These calculated values have been blurred a little, so none is exact.

The approximate HSE06 data give the migration barrier in all three dimensions for the tin–vacancy pair moving on the silicon sublattice in SiC (silicon carbide) (F-43m, No. 216, 3C, q=-1, unpaired electrons: 1) (remark: The final single points moved r2SCAN's barrier by -0.13 eV, so it depends on the k-points, or on which electronic state a run finds; At the lowest form or the saddle a carrier is only weakly bound, and spreads over much of the supercell) as about 4.7 eV.
The entry for Sc on Si's site next to a vacancy of C in 4H-SiC (P63mc) records the approximate r2SCAN (-1/0) level relative to the valence band maximum as 1.96 eV.
For a system consisting of cubic carbon(111) covered by CuRhO2(01-12), the approximate r2SCAN+rVV10 with HSE06 band edges conduction band offset ΔEc (positive if lower in C) is about -2.91 eV.
Approximate r2SCAN (-1/+1) level relative to the valence band maximum for a complex of a lanthanum dopant on an aluminum site and a fluorine dopant on an oxygen site in corundum (alumina): about 6.26 eV.
In approximate r2SCAN, the (+2/+3) level relative to the valence band maximum associated with a complex of a nitrogen vacancy and a scandium dopant on an aluminum site in wurtzite aluminum nitride (P63mc, No. 186) is 0.19 eV.
At the approximate HSE06 level, the binding energy Eb (Mg_B^• + V_B^× -> (Mg_B-V_B)^•, isolated defects minus complex) for a complex of a boron vacancy and a magnesium dopant on a boron site in h-boron nitride (remark: Mg_B–v_B(+1) can rearrange into a lower defect; Mg_B–v_B can rearrange into a lower defect; v_B can rearrange into a lower defect) is about 3.34 eV.
Next is fluorine diffusing interstitially in Al2O3 (alumina) (R-3c, No. 167, corundum, q=-1), where approximate r2SCAN puts the migration barrier in all three dimensions at about 2.78 eV.
Result for As- or P-site Bi at the In0.5Al0.5As-on-InP(001) interface (0.72×10¹⁴ per cm²), approximate r2SCAN level, segregation energy E_seg from the InP interior: -0.03 eV.
Next is an arsenic dopant on an indium site in ZB indium phosphide, where approximate r2SCAN puts the (0/+1) level relative to the valence band maximum at 0.58 eV.
For the shift in the Schottky barrier for electrons for the P-doped a-Co0.50Si0.50/Si contact (sample 2, dopant on Si site 2 in plane 4, with 4 Si neighbors), the approximate r2SCAN (Ansatz, on VASP's structure) value is about -0.78 eV.
